Approximate values: calculated results with some random noise added.

In this work, the segregation energy per defect for the Ir Σ5(100) twist GB with Cl substituting for Ir at the loose site at the approximate r2SCAN meta-GGA level is about -2.05 eV.
If you need the valence offset (film less substrate) for the CuAlS2 (110) [I-42d]/Bi4Ge3O12 (110) [I-43d] heterointerface, approximate r2SCAN+rVV10 with HSE06 band edges gives about 2.28 eV.
For C on N's site next to interstitial O in β-Si3N4 (P63/m) (remark: the host may rearrange around C_N–O_i(-3)), the metastable transition level above valence band (-2/-3) expected from approximate HSE06 hybrid DFT is about 3.0 eV.
Density functional theory with approximate r2SCAN meta-GGA puts the vacancy formation energy for vacancy-mediated Mg diffusion on the Ni sublattice in fcc nickel (Fm-3m, cubic) at about 1.4 eV.
Note on C on O's site next to Y on Hf's site in monoclinic HfO2 (P21/c): metastable transition level below conduction band (+1/0) with approximate HSE06 hybrid DFT is 3.0 eV.
With exchange and correlation described by approximate r2SCAN meta-GGA, the shift of the band offsets (In0.25Ga0.75As less GaAs) for Ga- or In-site Sc at the In0.25Ga0.75As-on-GaAs(001) interface (0.78×10¹⁴ cm⁻²) is -0.01 eV.
[approximate HSE06 hybrid DFT] The binding energy (positive if they attract) (between neutral defects) for the C-O pair (C_B–O_N) in boron nitride (F-43m, cubic) is 3.3 eV.
Density functional theory with approximate HSE06 hybrid DFT puts the transition level above valence band (+3/+2) for Ca on Hf's site next to W on Hf's site in monoclinic HfO2 (P21/c) (remark: the host may rearrange around Ca_Hf–W_Hf(+3); the host may rearrange around Ca_Hf–W_Hf(+2)) at 0.33 eV.
With the approximate r2SCAN meta-GGA functional, the metastable transition level above valence band (+1/0) for Sn on Ga's site next to interstitial H in zinc-blende GaAs (F-43m) works out to -0.17 eV.
Our approximate r2SCAN+rVV10 with HSE06 band edges estimate of the electron barrier for NiAl(110) on MgO(001) (rock salt structure) is 3.42 eV.
If you need the electron barrier from the lower sheet into the upper for BN on PdSe2, approximate r2SCAN+rVV10 with HSE06 band edges gives about 2.36 eV.
The approximate HSE06 hybrid DFT number for the metastable transition level below conduction band (+2/+1) of the Si-Si pair (Si_Sc–Si_Sc) in cubic scandia is 0.58 eV.
The entry for the In0.5Al0.5As/In0.5Ga0.5As(001) interface records the approximate r2SCAN meta-GGA conduction band offset (In0.5Al0.5As less In0.5Ga0.5As) as about 0.66 eV.
Approximate HSE06 hybrid DFT predicts the transition level below conduction band (-3/-4) for the Cd-vacancy pair (Cd_Ga–Va_Ga) in zinc-blende gallium(III) phosphide (F-43m, cubic) (remark: Cd_Ga–v_Ga can rearrange into a lower defect) to be 0.11 eV.
Density functional theory with approximate HSE06 hybrid DFT puts the binding energy (positive if they attract) (Fermi level at mid-gap) for the C-vacancy pair (C_O–Va_O) in c-indium(III) oxide (remark: C_O–v_O(+6) may not be converged; C_O(+6) may not be converged) at -1.40 eV.
Within the approximate r2SCAN+rVV10 with HSE06 band edges approximation, the electron barrier from the lower sheet into the upper for monolayer LaOBr stacked on monolayer WSSe takes the value 0.87 eV.
